Estimates for ideal, clean interfaces

surrogate r²SCAN+rVV10 predicts that the cubic YH₂ (111)/cubic LaRh₂ (111) interface has a work of separation W_sep of 1.75 J m-2.